# Surrogate-model predictions (not calculations)

crystal  theory  remark  ideal work of separation [J/m²]
Ta(110) on top of rutile-structured SnO$_2$(101)  ML-r2SCAN+rVV10  this method failed a lab check  4.58
Sc(0001) on top of caesium chloride-structured RuSi(110)  ML-r2SCAN+rVV10  this method failed a lab check  3.91
Au(001) on ZrN(110) (rock salt structure)  ML-r2SCAN+rVV10  this method failed a lab check  2.75
RuAl(110) on top of wurtzite-structured AlN(11$\bar{2}$0)  ML-r2SCAN+rVV10  this method failed a lab check  2.35
Co(0001) on Mo-ended SrMoO3(001) (cubic perovskite structure)  ML-r2SCAN+rVV10  this method failed a lab check  2.32
RuAl(110) on top of MoN-terminated δ-MoN-structured MoN(11$\bar{2}$0)  ML-r2SCAN+rVV10  this method failed a lab check  3.83
Ca(001) on Ta2O5(100) (B-type pentoxide structure)  ML-r2SCAN+rVV10  this method failed a lab check  1.90
Sn(100) on top of molybdenum disilicide-structured WSi$_2$(101)  ML-r2SCAN+rVV10  this method failed a lab check  1.67
Pb(001) on TiSi-ended Ti5Si3(0001) (Mn5Si3 structure)  ML-r2SCAN+rVV10  this method failed a lab check  1.50
CuPd(110) on top of X1 oxyorthosilicate-structured La$_2$SiO$_5$(100)  ML-r2SCAN+rVV10  this method failed a lab check  1.12
CoAl(110) on Zr-ended SrZrO3(010) (orthorhombic perovskite structure)  ML-r2SCAN+rVV10  this method failed a lab check  1.37
Co(0001) on PdCoO2(01−12) (delafossite structure)  ML-r2SCAN+rVV10  this method failed a lab check  2.58